Estimates, from a fitted model

# ML-estimated highest phonon frequency ω_max [cm⁻¹]; ML-estimated average atomic volume [Å³]; ML-estimated bulk modulus [GPa]; ML-estimated room-temperature thermal conductivity [W/(m K)]
NiTeSe₄ (space group No. 10) | 263 22.5 45.2 1.71
BeHg₂Se₃ | 517 23.9 59 0.73
Al0.1In2.192Fe0.548O4 | 681 12.39 177 5.6
CuRh₀.₈Mn₀.₂O₂ | 686 11.66 171 6.7
Li₂.₉Al₀.₁ | 360 20.9 13.2 60
GaAs₀.₉₂P₀.₀₈ | 335 22.5 75 15.1
Ca₂CdWO₆ | 809 12.70 137 2.35
Sr₅V₃O₁₂(O₂) | 908 14.28 73 1.97
BaCuO₃ | 623 14.04 81 2.97
K₃Rb₈AgGe₂O₁₀ | 726 21.4 32.9 0.68
Dy₀.₈Ce₀.₂Os₄P₁₂ | 515 15.37 191 6.7
Li3Se2 | 371 18.25 34.8 2.59
Cs2IrI6 | 181 40.6 12.2 0.59
Ba₂CaSO₆ (space group No. 225) | 919 13.74 117 2.88
V2CrAgSe6 | 335 20.6 55 0.91
Li₀.₉₉Cr₀.₆₃Ti₁.₃₇O₄ | 740 10.17 136 2.73
Pr₀.₉₂Gd₀.₀₈H₀.₉₂I₂ | 749 29.9 28.2 1.39
GdFe₃(TmO₃)₄ | 683 11.95 177 3.47
CeCo₄Sb₁₂ | 257 22.4 92 2.86
In1.7Bi0.3O3 | 658 12.91 168 3.10
Ca₂MnSnO₆ | 721 11.30 173 2.96
TiC₀.₆₆₅N₀.₂₈₅ | 663 10.24 257 43.6
K2NaY0.99Mo0.01Cl6 | 284 28.5 19.6 1.20
HCCl₃O₅ | 2606 16.08 10.3 1.61
BSe | 1045 16.40 41.0 80
MnPSe₁.₄₂S₁.₅₈ | 571 22.2 33.1 5.8
MnCoS2 | 354 17.19 70 3.21
Zr₃Cd₃SbCl₃F₂₀ | 638 16.66 33.2 1.34
NaAl₂As₂ | 391 22.3 45.9 4.68
CuC₂N | 2391 13.53 31.3 5.7
La3S(ClO2)3 | 1014 17.09 79 1.93
Sr₃.₈₅Ca₀.₁₅Mg₃Si₃SO₁₂ | 1025 14.83 91 2.04